Surrogate-model predictions

| formula | functional | remark | result |
|---|---|---|---|
| Be (0001)/rhenium trioxide-structured ReO3 (110) stack | ML-estimated r²SCAN+rVV10 | this method has passed no lab check, and failed one on pairs that react | separation work 2.01 J m-2 |
| Al (111) [Fm-3m] on top of Ta2Si (101) [I4/mcm] | ML-estimated r²SCAN+rVV10 | - | ideal work of separation (W_sep) 3.45 J m-2 |
| Au (111) [Fm-3m] on top of Ba2ZrO4 (110) [I4/mmm] | ML-estimated r²SCAN+rVV10 | this method failed a lab check: work of separation | ideal work of separation (W_sep) 0.86 J m-2 |
| Pd7Se4 (010) [P2_12_12] on top of Ba2HfS4 (110) [I4/mmm] | ML-estimated r²SCAN+rVV10 | this method failed a lab check: work of separation | ideal work of separation (W_sep) 1.25 J m-2 |
| Pm-3m YPd3(110) on I-42d SiO2(001) | ML-estimated r²SCAN+rVV10 | this method failed a lab check: work of separation | ideal work of separation (W_sep) 2.22 J m-2 |
| Sn (100)/α-MoB-structured MoB (112) stack | ML-estimated r²SCAN+rVV10 | this method has passed no lab check, and failed one on pairs that react | separation work 1.94 J m-2 |
| ZrAl3 (001) [I4/mmm] on top of MnPt (101) [P4/mmm] | ML-estimated r²SCAN+rVV10 | - | ideal work of separation (W_sep) 3.44 J m-2 |
| Nb2GaC (0001) [P6_3/mmc] on top of PbSb2O6 (10-12) [P-31m] | ML-estimated r²SCAN+rVV10 | this method failed a lab check: work of separation | ideal work of separation (W_sep) 3.75 J m-2 |
| Hf5Si3 (10-10) [P6_3/mcm] on top of Nb (110) [Im-3m] | ML-estimated r²SCAN+rVV10 | - | ideal work of separation (W_sep) 4.19 J m-2 |
| Pna21 MgSiN2(010) on 4H SiC(11-20) | ML-estimated r²SCAN+rVV10 | - | ideal work of separation (W_sep) 4.17 J m-2 |
| PtCoO2 (0001) [R-3m] on top of FeP2 (001) [Pnnm] | ML-estimated r²SCAN+rVV10 | this method failed a lab check: work of separation | ideal work of separation (W_sep) 5.02 J m-2 |
| BaO2 (001) [I4/mmm] on top of Ba4As2O (001) [I4/mmm] | ML-estimated r²SCAN+rVV10 | - | ideal work of separation (W_sep) 0.66 J m-2 |
| CoSi (110) [P2_13] on top of Ti (0001) [P6_3/mmc] | ML-estimated r²SCAN+rVV10 | - | ideal work of separation (W_sep) 4.31 J m-2 |
| Fm-3m Au(111) on I4/mcm Ta2Ni(101) | ML-estimated r²SCAN+rVV10 | - | ideal work of separation (W_sep) 4.01 J m-2 |
| Pm-3m MgPd(110) on Immm RbO(011) | ML-estimated r²SCAN+rVV10 | this method failed a lab check: work of separation | ideal work of separation (W_sep) 0.49 J m-2 |
| P4/mmm CuAu(001) on R-3m GeSb2Te4(0001) | ML-estimated r²SCAN+rVV10 | this method failed a lab check: work of separation | ideal work of separation (W_sep) 1.39 J m-2 |
| TlI (010) [Cmcm] on top of BaAl2O4 (10-10) [P6_322] | ML-estimated r²SCAN+rVV10 | - | ideal work of separation (W_sep) 0.94 J m-2 |
| Li (100) [Im-3m] on top of NdScO3 (101) [Pnma] | ML-estimated r²SCAN+rVV10 | this method failed a lab check: work of separation | ideal work of separation (W_sep) 1.4 J m-2 |
| La (111)/Ti-terminated 211 MAX-structured Ti2SC (0001) stack | ML-estimated r²SCAN+rVV10 | this method has passed no lab check, and failed one on pairs that react | separation work 2.63 J m-2 |
| WSi2 (001) [I4/mmm] on top of LuPd (111) [Pm-3m] | ML-estimated r²SCAN+rVV10 | - | ideal work of separation (W_sep) 3.06 J m-2 |
| NiSb (10-10) [P6_3/mmc] on top of HfZrO4 (001) [P-1] [baddeleyite (001)] | ML-estimated r²SCAN+rVV10 | this method failed a lab check: work of separation | ideal work of separation (W_sep) 0.48 J m-2 |
| Bi (0001) [R-3m] on top of CaCrO4 (110) [I4_1/amd] | ML-estimated r²SCAN+rVV10 | this method failed a lab check: work of separation | ideal work of separation (W_sep) 0.31 J m-2 |
| Pm-3m Cu3Au(100) on Fd-3m Gd2Ti2O7(100) | ML-estimated r²SCAN+rVV10 | this method failed a lab check: work of separation | ideal work of separation (W_sep) 1.07 J m-2 |
| Im-3m Li(110) on Pnma Ru2Si(010) | ML-estimated r²SCAN+rVV10 | - | ideal work of separation (W_sep) 2.4 J m-2 |